NbMo₂Ir₃Ru₃Rh₃ in #155 was studied in ML-DFT-r2SCAN, where its plasma energy equals 4.86 eV.